Estimates for ideal, clean interfaces

Compound & Functional & Remark & Work of separation [J/m²] \\
\hline
I4/mcm Cr5B3(101) grown on P4/mmm FePt(001) & surrogate r²SCAN+rVV10 & - & 5.7 \\
P6_3/mcm Hf5Ge3(10-10) grown on P4_2/mnm RuO2(100) & surrogate r²SCAN+rVV10 & - & 5.5 \\
Fm-3m Pt(110) grown on P-1 CaGe2O5(100) & surrogate r²SCAN+rVV10 & this method failed a lab check: work of separation & 1.1 \\
I4/mmm Y2BiO2(101) on Immm Li2PdO2(001) & surrogate r²SCAN+rVV10 & this method failed a lab check: work of separation & 1.5 \\
P-6m2 MoC(10-10) grown on P4_2/mnm IrO2(101) & surrogate r²SCAN+rVV10 & - & 3.3 \\
Ibam Ti6Ge5(010) on Pmmn RuB2(110) & surrogate r²SCAN+rVV10 & - & 3.5 \\
Mg(0001) on AlF3(01−12) (rhombohedral trifluoride structure) & surrogate r²SCAN+rVV10 & this method failed a lab check: a work of adhesion's change between two substrates & 0.5 \\
P6_3/mmc NiSb(0001) grown on P-3m1 MgAl2C2(0001) & surrogate r²SCAN+rVV10 & this method failed a lab check: work of separation & 2.7 \\